formula, space group, system, method, remark, result
AsLi2Pt3, R-3m, (10-116) face, ML-DFT-r2SCAN, -, surface energy 1.00 J/m2
F2Nb4O12Sr3, C2/c, -, ML-DD-r²SCANH with spin-orbit coupling, -, estimated band gap 5.34 eV
"junction between aluminum phosphide and AlGaAs (Al content 68.75%), strained to AlAs0.36P0.64 (001)", -, -, ML-HSE06 + spin-orbit coupling, this method failed a lab check, electron barrier from the first layer into the second 0.42 eV
O in W at 600 K, -, -, ML-DFT-r2SCAN, -, free energy of segregation to grain boundaries -3.16 eV
ordered Ta0.5Nb0.5N, R-3m, (10-17) face, ML-r²SCAN+rVV10, -, work function 3.71 eV
Au8SbS6, Pna21, -, "ML-HSE06, on the structure from r²SCAN", -, electronic permittivity in HSE06 8.6
Co4NiV4, P-3m1, (01-13) face, ML-DFT-r2SCAN, -, work function 4.58 eV
CaHfI6, R-3, -, ML-PBE0, -, estimated band gap 3.63 eV
Ba24O31RuSZr3, Cm, -, ML-DFT-r2SCAN, -, energy of formation -2.88 eV/atom
a-Ta0.79P0.19Ni0.02, -, -, ML-DFT-r2SCAN, a learned potential made the glass; the modulus is about 15% above a fully relaxed glass's, Young's modulus 182 GPa
F6MgZr, P-1, -, ML-r²SCAN and HSE06, -, electronic permittivity 1.97
AsCaHO3, Cc, -, ML-DFT-HSE06, -, electronic permittivity 2.97
Cu2K2PaS4, C2/m, -, ML-DFT-r2SCAN, -, hole mass 5.2 m_e
Ca4S5Sn, I4, -, ML-r²SCAN+rVV10, -, mean lattice thermal conductivity with one isotope of each element at 300 K by the Boltzmann equation in r2SCAN 4.2 W/(m K)
Al4O7Sr, P63/m, "O vacancy defect (Vac_O), at the chemical potential limit most favorable to the defect", ML-r²SCAN with HSE06 band edges, further charges may be stable, formation energy with Fermi level in mid gap 0.59 eV
O9P2Se2, Cc, -, ML-DFT-HSE06, -, estimated band gap 4.29 eV